Learned estimates of DFT results for known or invented materials.

We ran ML-r²SCAN+rVV10 with HSE06 band edges on the TlAgTe(101)/CuInSe2(103) heterojunction and found that its valence band offset E_v(TlAgTe) − E_v(CuInSe2) is 0.2 eV. When the NaCl(110)/BaCu2Se2(100) heterojunction is calculated with ML-r²SCAN+rVV10 with HSE06 band edges, the valence band offset E_v(NaCl) − E_v(BaCu2Se2) is -3.7 eV. When glassy Sr0.8Si0.2O0.48N0.48 is calculated with ML-r²SCAN with HSE06's shift (remark: a learned potential made the glass; this method failed a lab check), the predicted optical band gap (Tauc) is 2.7 eV. When a (100) slab of CeIrO4 in Cmmm, orthorhombic is calculated with ML-r²SCAN, the work function φ is 5.2 eV.